Calculated results with some random noise added

{"formula": "α-quartz SiO2", "sg": "P3221, no. 154", "case": "Al atom occupying a Si lattice site neighboring a H interstitial", "xc": "approximate DFT-HSE06", "remark": "Al_Si–H_i(-2) is lower with its parts further apart", "transition level above valence band (0/-2) [eV]": 6}
{"formula": "rutile GeO2", "sg": "P42/mnm", "case": "N on O's site next to interstitial H", "xc": "approximate DFT-HSE06", "remark": "N_O–H_i(+4) may not be converged", "binding energy (positive if they attract) (N_O(+3) + H_i(+1) → N_O–H_i(+4)) [eV]": -0.29}
{"formula": "alpha-Al2O3", "case": "C atom occupying an O lattice site neighboring a Si atom occupying an Al lattice site", "xc": "approximate DFT-HSE06", "transition level above valence band (0/-1) [eV]": 4.34}
{"formula": "3C-SiC", "sg": "F-43m", "case": "Al on Si's site next to B on C's site", "xc": "approximate DFT-HSE06", "remark": "at or just beyond a band edge in HSE06", "transition level above valence band (+1/0) [eV]": 0.08}
{"formula": "beta-Si3N4", "case": "Ti atom occupying a Si lattice site neighboring a H interstitial", "xc": "approximate DFT-HSE06", "binding energy (positive if they attract) (Ti_Si(-1) + H_i(-1) → Ti_Si–H_i(-2)) [eV]": -0.01}
{"formula": "ZrSiO4", "sg": "I41/amd, no. 141", "case": "N atom occupying an O lattice site neighboring a P atom occupying a Si lattice site", "xc": "approximate DFT-HSE06", "binding energy (positive if they attract) (N_O(+1) + P_Si(+1) → N_O–P_Si(+2)) [eV]": -0.11}
{"formula": "bixbyite In2O3", "sg": "Ia-3, no. 206", "case": "Ge interstitial migration, q=+2", "xc": "approximate DFT-r2SCAN", "migration barrier (in all three dimensions) [eV]": 0.62}
{"formula": "diamond-cubic C", "sg": "Fd-3m, no. 227", "case": "Al interstitial migration, q=+3", "xc": "approximate DFT-HSE06", "migration barrier (in all three dimensions) [eV]": 2.02}
{"formula": "hafnon (HfSiO4)", "case": "Si-on-Hf antisite defect neighboring a Ti atom occupying a Hf lattice site", "xc": "approximate DFT-HSE06", "transition level above valence band (0/-1) [eV]": 3.73}
{"formula": "wurtzite ZnO", "sg": "P63mc, no. 186", "case": "Hf interstitial migration, q=+4", "xc": "approximate DFT-r2SCAN", "migration barrier (within the (0 0 1) plane) [eV]": 2.28}
{"formula": "MgO", "sg": "Fm-3m, no. 225", "case": "B atom occupying a Mg lattice site neighboring an O monovacancy", "xc": "approximate DFT-HSE06", "remark": "B_Mg–v_O can rearrange into a lower defect; some electrons of B_Mg(-2) may be the host's own", "binding energy (positive if they attract) (Fermi level at the conduction band's bottom) [eV]": 0.7}
{"formula": "cubic Y2O3", "sg": "Ia-3", "case": "N on O's site next to a vacancy of O", "xc": "approximate DFT-HSE06", "transition level above valence band (0/-1) [eV]": 4.97}
{"formula": "zinc blende BN", "sg": "F-43m, no. 216", "case": "Br interstitial migration, q=+1", "xc": "approximate DFT-HSE06", "migration barrier (in all three dimensions) [eV]": 5.71}
{"formula": "hexagonal La2O3", "sg": "P-3m1, no. 164", "case": "Na interstitial migration, q=+1", "xc": "approximate DFT-HSE06", "migration barrier (within the (0 0 1) plane) [eV]": 1.19}
{"formula": "ordered Hf0.5Zr0.5O2", "sg": "Pc, no. 7", "case": "F atom occupying an O lattice site neighboring a N atom occupying an O lattice site, an ordered alloy", "xc": "approximate DFT-HSE06", "remark": "the host may rearrange around F_O–N_O(+6); F_O–N_O(+6) may not be converged", "transition level above valence band (+6/+4) [eV]": 0.91}
{"formula": "monoclinic HfO2", "sg": "P21/c, no. 14", "case": "F atom occupying an O lattice site neighboring a Ti atom occupying a Hf lattice site", "xc": "approximate DFT-HSE06", "binding energy (positive if they attract) (F_O(+1) + Ti_Hf(-2) → F_O–Ti_Hf(-1)) [eV]": 1.05}
{"formula": "tetragonal SrTiO3", "case": "F atom occupying an O lattice site neighboring a Mg atom occupying a Ti lattice site", "xc": "approximate DFT-HSE06", "remark": "sensitive to the host's soft mode; the perfect host can distort, which the reference lacks", "binding energy (positive if they attract) (Fermi level at the conduction band's bottom) [eV]": -0.07}
{"formula": "rhombohedral LaAlO3", "sg": "R-3c, no. 167", "case": "Hf atom occupying an Al lattice site neighboring an Al monovacancy", "xc": "approximate DFT-HSE06", "remark": "the host may rearrange around Hf_Al–v_Al(+1)", "binding energy (positive if they attract) (Hf_Al(+1) + v_Al(0) → Hf_Al–v_Al(+1)) [eV]": -0.3}
{"formula": "monoclinic ZrO2", "case": "Mg atom occupying a Zr lattice site neighboring an Y atom occupying a Zr lattice site", "xc": "approximate DFT-HSE06", "remark": "the host may rearrange around Mg_Zr(+1)", "binding energy (positive if they attract) (Mg_Zr(+1) + Y_Zr(-1) → Mg_Zr–Y_Zr(0)) [eV]": 0.69}
{"formula": "diamond-cubic Ge", "sg": "Fd-3m", "case": "Ga on Ge's site next to Sb on Ge's site", "xc": "approximate DFT-HSE06", "binding energy (positive if they attract) (Fermi level at the valence band's top) [eV]": 0.38}
{"formula": "anatase TiO2", "case": "F atom occupying an O lattice site neighboring a Ti monovacancy", "xc": "approximate DFT-HSE06", "binding energy (positive if they attract) (Fermi level at the conduction band's bottom) [eV]": 0.6}
{"formula": "zinc blende ZnTe", "sg": "F-43m, no. 216", "case": "Zn-vacancy-assisted migration of Zn-site Ti, q=0", "xc": "approximate DFT-r2SCAN", "migration barrier (in all three dimensions) [eV]": 1.3}
{"formula": "wurtzite GaN", "sg": "P63mc", "case": "C on N's site next to Mn on Ga's site", "xc": "approximate DFT-HSE06", "transition level above valence band (0/-1) [eV]": 2.1}
{"formula": "diamond cubic Si", "case": "As on a lattice site neighboring P on a lattice site", "xc": "approximate DFT-HSE06", "binding energy (positive if they attract) (As_Si(+1) + P_Si(+1) + e⁻ → As_Si–P_Si(+1)) [eV]": 0.03}
{"formula": "beta-Ga2O3", "sg": "C2/m, no. 12", "case": "Be atom occupying a Ga lattice site neighboring a Mg atom occupying a Ga lattice site", "xc": "approximate DFT-HSE06", "binding energy (positive if they attract) (between neutral defects) [eV]": 1.01}
{"formula": "fcc Ni", "sg": "Fm-3m, no. 225", "case": "Ni-vacancy-assisted migration of Ni-site Mo", "xc": "approximate DFT-r2SCAN", "migration barrier (in all three dimensions) [eV]": 0.88}
{"formula": "garnet Y3Al5O12", "sg": "Ia-3d, no. 230", "case": "Sb interstitial migration, q=-1", "xc": "approximate DFT-HSE06", "remark": "In r2SCAN a form with the displaced host atom further from the guest, or the host further rearranged, lies up to 0.4 eV below the lowest compact form; The lowest form's or the saddle's largest moves, in the smaller cell and then in HSE06, add up to over 0.8 Å, so HSE06's value is less sure", "migration barrier (in all three dimensions) [eV]": 1.3}
{"formula": "zinc blende GaAs", "sg": "F-43m, no. 216", "case": "Ti interstitial migration, q=+2, unpaired electrons: 2", "xc": "approximate DFT-HSE06", "migration barrier (in all three dimensions) [eV]": 1.21}
{"formula": "InGaZnO4", "sg": "P2/m, no. 10", "case": "Li atom occupying a Zn lattice site neighboring an O monovacancy, an ordered alloy", "xc": "approximate DFT-HSE06", "binding energy (positive if they attract) (Li_Zn(-1) + v_O(+2) → Li_Zn–v_O(+1)) [eV]": 0.87}
{"formula": "zinc blende ZnS", "sg": "F-43m, no. 216", "case": "S-vacancy-assisted migration of S-site O, q=0", "xc": "approximate DFT-r2SCAN", "migration barrier (in all three dimensions) [eV]": 2.9}
{"formula": "fcc Al", "sg": "Fm-3m, no. 225", "case": "Al-vacancy-assisted migration of Al-site Re", "xc": "approximate DFT-r2SCAN", "remark": "The lowest form has the vacancy as far from the guest as the definition allows, so they may repel, and be kept together only by the definition", "migration barrier (in all three dimensions) [eV]": 2.81}
{"formula": "2H-WSe2", "sg": "P63/mmc", "case": "N on Se's site next to P on Se's site", "xc": "approximate DFT-HSE06", "binding energy (positive if they attract) (N_Se(0) + P_Se(-1) → N_Se–P_Se(-1)) [eV]": -0.09}